Estimates for ideal, clean interfaces

surrogate r²SCAN+rVV10 run on Pd13Te3(111) on top of NbB2(0001) finished: work of separation (WoS) = 4.43 J/m²
surrogate r²SCAN+rVV10 run on Sr2In2O5(100) on top of NiO(100) finished: work of separation (WoS) = 1.25 J/m²
surrogate r²SCAN+rVV10 run on LaSn3(100) on top of NaRhO2(10-14) (remark: this method failed a lab check: work of separation) finished: work of separation (WoS) = 1.9 J/m²
surrogate r²SCAN+rVV10 run on P21/m Bi2In4S9(001) on F-43m ErAuSn(110) finished: work of separation (WoS) = 1.7 J/m²
surrogate r²SCAN+rVV10 run on Ti(0001) on Mg-ended MgB2(0001) (aluminium diboride structure) (remark: this method has passed no lab check, and failed one on pairs that react) finished: interfacial cleavage energy = 2.72 J/m²
surrogate r²SCAN+rVV10 run on PdSb2(100) on top of TiSe2(0001) finished: work of separation (WoS) = 0.39 J/m²
surrogate r²SCAN+rVV10 run on YbPd(110) on top of RbErO2(0001) (remark: this method failed a lab check: work of separation) finished: work of separation (WoS) = 0.32 J/m²
surrogate r²SCAN+rVV10 run on R-3m Bi(01-12) on P3221 SiO2(01-11) (remark: this method failed a lab check: work of separation) finished: work of separation (WoS) = 0.62 J/m²
surrogate r²SCAN+rVV10 run on film of CuPd(110) on tetragonal zirconia-type HfO2(001) (remark: this method failed a lab check: a work of adhesion's change between two substrates) finished: interfacial cleavage energy = 1.21 J/m²
surrogate r²SCAN+rVV10 run on P-31m Ta2N(0001) on P63/mmc Hf3Al3C5(0001) finished: work of separation (WoS) = 3.88 J/m²
surrogate r²SCAN+rVV10 run on Nb2Se3(10-1) on top of VTc(110) finished: work of separation (WoS) = 2.17 J/m²
surrogate r²SCAN+rVV10 run on CaCl2(010) on top of BaPdS2(110) finished: work of separation (WoS) = 0.5 J/m²